Within ML-HSE06 with spin-orbit coupling where it matters, averaged at 300 K, over all directions, GaInGe6SeS11 [P-3m1] (carriers: holes) is found to have an avg. mh* at the HSE06 level of 1.19 m_0. TlRb2Br5 [I4mm] was studied in ML-r2SCAN+rVV10, where its hole effective mass mp* equals 1.81 m_0. Within ML-r2SCAN+rVV10, InCdBiCl6 [P-31c] is found to have a hole effective mass mp* of 1.11 m_0. Within ML-r2SCAN+U, Sn2MnZr3O9 [P-3m1] is found to have a hole effective mass mp* of 2.75 m_0. Hg6ZnSrS8 [P-1] was studied in ML-r2SCAN, averaged at 300 K, over all directions, where its direction-averaged hole mass equals 1.17 m_0. Within ML-r2SCAN+rVV10, without spin-orbit coupling, averaged at 300 K, over all directions, Ca3B2N4 [C2/m] is found to have a direction-averaged hole mass of 1.08 m_0. K3Rb3C2O6F2 [R-3c] was studied in ML-r2SCAN meta-GGA, where its hole effective mass mp* equals 11.0 m_0. RaCaCu2O4 [P4/mmm] was studied in ML-r2SCAN+U, where its hole effective mass mp* equals 0.61 m_0. Within ML-r2SCAN meta-GGA, Pb3BiAl2Cs3 [R3m] is found to have a hole effective mass mp* of 0.48 m_0. C13H10CuF2O6 [P-1] was studied in ML-r2SCAN+rVV10, where its hole effective mass mp* equals 16.8 m_0. C17H13ClCuN4O4 [P-1] was studied in ML-r2SCAN meta-GGA, where its hole effective mass mp* equals 16.4 m_0. Mg6Si2NF [Fm-3m] was studied in ML-r2SCAN meta-GGA, where its hole effective mass mp* equals 0.262 m_0.